Machine-learning estimates, not calculations

film of V3Sb(111) on Ni3N(0001) by ML-r2SCAN+rVV10 → work per unit area to separate the interface into two free surfaces 4.86 J/m^2